Compound	Symmetry	Case	Theory	Remark	Result
HfPd₆Ge	P4/mmm	(112) surface	an ML model of the study of adsorption in HSE06 (starting from r2SCAN's structures)	-	adsorption energy of OH by HSE06 -0.88 eV
Si₀.₇₂Al₀.₁₈Sc₀.₁O₁.₀₅N₀.₅₄ glass	-	-	ML-HSE	a learned potential made the glass	predicted gap with tail states 4.28 eV
VZr on an a-ZrO₂ substrate, interfacial oxygen 7 nm⁻²	-	-	ML-r²SCAN	a learned potential made the glass; this method failed a lab check	effective work function 3.61 eV
Fd-3m Co3O4(100) on Pnnm FeSe2(101)	-	-	ML-r2SCAN+rVV10 with HSE06 band edges	-	valence offset (film less substrate) -1.12 eV
LiPb2NiO6	P1	-	ML-r²SCAN	-	plasma frequency 0.54 eV
single-layer lead iodide supported on tin (100)	-	-	ML-r2SCAN+rVV10 with HSE06 band edges	this method failed a lab check	electron barrier -0.06 eV
Al₂O₃/SiO₂-doped ZnO glass (17.6 mol% Al₂O₃ and 3.5 mol% SiO₂)	-	-	ML-r2SCAN+rVV10	a learned potential made the glass	formation energy -2.18 eV/atom
MgIn₂SnN₄	I4̄2m	neutral nitrogen monovacancy, N-rich	ML-r²SCAN	-	formation energy 1.06 eV
Si₀.₅₃Al₀.₃₉Sr₀.₀₈O₁.₂₈N₀.₃ glass	-	-	ML-r²SCAN	a learned potential made the glass	formation energy -2.63 eV/atom
V6WCr	Cmmm	(001) surface	ML-r²SCAN	-	work function 4.47 eV
amorphous In7Ta18Se65Te10	-	-	ML-r2SCAN+rVV10	a learned potential made the glass	Young's modulus 26.6 GPa
Zn₀.₄₂Ga₀.₃₂In₀.₂₆O₁.₂₉ glass	-	-	ML-r2SCAN+rVV10	a learned potential made the glass	density 5.83 g/cm³
Ca0.5Pb0.5SnO3/La0.5Y0.5Al0.25Sc0.75O3 on SrTiO3(001)	-	-	an ML model of a dielectric-dependent hybrid+SOC	this method failed a lab check	electron barrier from the first layer into the second 2.12 eV
InSb (indium antimonide)	P6₃mc	indium-site neodymium	an ML model of the study of a defect (r2SCAN+rVV10, against HSE06's band edges)	further charges may be stable	defect's formation energy in mid-gap, under the growth that favours it 1.83 eV
Nb₆V₂In₇WO₂₈	Cmce	-	ML-HSE	-	predicted band gap 0.75 eV
Zn₅Ga₂Al₂	Imma	-	ML-r²SCAN	-	predicted band gap 0.00 eV